Machine-learning estimates, not calculations

* monoclinic ZrS3(001) with a cubic ZnS(110) overlayer: surrogate r²SCAN+rVV10 W_sep 0.3 J/m2
* Pnma Ru2Si(010) on Immm RbO(011): surrogate r²SCAN+rVV10 (remark: this method failed a lab check: work of separation) W_sep 0.5 J/m2
* Pd(111) on Ni2Si(100) (Co2Si structure): surrogate r²SCAN+rVV10 (remark: this method has passed no lab check, and failed one on pairs that react) W_sep 4 J/m2
* cubic Cu3TaS4(100) with an orthorhombic La3TaO7(100) overlayer: surrogate r²SCAN+rVV10 W_sep 1.3 J/m2
* Pm-3m LuPd(110) on Pnma Ca3AsN(100): surrogate r²SCAN+rVV10 (remark: this method failed a lab check: work of separation) W_sep 1.3 J/m2
* Cd(0001) on TiC(110) (rock salt structure): surrogate r²SCAN+rVV10 (remark: this method has passed no lab check, and failed one on pairs that react) W_sep 2.1 J/m2
* cubic perovskite KTaO3(110) with a tetragonal CuAu(001) overlayer: surrogate r²SCAN+rVV10 (remark: this method failed a lab check: work of separation) W_sep 1.2 J/m2
* hexagonal PrBr3(11-20) with a tetragonal FePt(101) overlayer: surrogate r²SCAN+rVV10 (remark: this method failed a lab check: work of separation) W_sep 0.6 J/m2
* cubic PbTe(100) with a rhombohedral MoB2(10-11) overlayer: surrogate r²SCAN+rVV10 (remark: this method failed a lab check: work of separation) W_sep 1.9 J/m2
* Fd-3m HfMo2(110) on F-43m SiGe(110): surrogate r²SCAN+rVV10 (remark: this method failed a lab check: work of separation) W_sep 4.3 J/m2
* Re(0001) coating on rock salt-structured KCl(001): surrogate r²SCAN+rVV10 (remark: this method failed a lab check: a work of adhesion's change between two substrates) W_sep 0.4 J/m2
* t-HfO2(100) with a CaCu5-type ThIr5(10-10) overlayer: surrogate r²SCAN+rVV10 (remark: this method failed a lab check: work of separation) W_sep 2.3 J/m2
* trigonal MgBr2(0001) with an orthorhombic Ag3PS4(010) overlayer: surrogate r²SCAN+rVV10 W_sep 0.2 J/m2
* trigonal CaZn2As2(0001) with a hexagonal YB2(10-11) overlayer: surrogate r²SCAN+rVV10 (remark: this method failed a lab check: work of separation) W_sep 1.6 J/m2
* rhombohedral Sb(0001) with a H-phase Ti2AlN(0001) overlayer: surrogate r²SCAN+rVV10 W_sep 2.1 J/m2
* Pm-3m LuPd(110) on P4mm BaTiO3(110): surrogate r²SCAN+rVV10 (remark: this method failed a lab check: work of separation) W_sep 1.8 J/m2
* tetragonal TaTe4(100) with a monoclinic Nb2Se(001) overlayer: surrogate r²SCAN+rVV10 W_sep 0.7 J/m2
* spinel ZnRh2O4(100) with a cubic BaSnO3(110) overlayer: surrogate r²SCAN+rVV10 W_sep 1.5 J/m2
* cubic BeS(110) with an orthorhombic RuGa2(111) overlayer: surrogate r²SCAN+rVV10 W_sep 0.8 J/m2
* Ca(111) coating on shcherbinaite-structured V2O5(001): surrogate r²SCAN+rVV10 (remark: this method failed a lab check: a work of adhesion's change between two substrates) W_sep 3.5 J/m2
* TiSi2(001) (Cmcm) with a body-centered cubic Nb(110) overlayer: surrogate r²SCAN+rVV10 W_sep 4.3 J/m2
* TiO2(112) (I41/amd) with a cubic pyrochlore Ca2Ta2O7(100) overlayer: surrogate r²SCAN+rVV10 W_sep 1.4 J/m2
* tetragonal Pd4Se(110) with an orthorhombic PtGe(011) overlayer: surrogate r²SCAN+rVV10 W_sep 3 J/m2
* orthorhombic Hf3AlN(010) with a cubic TiC(100) overlayer: surrogate r²SCAN+rVV10 W_sep 3.7 J/m2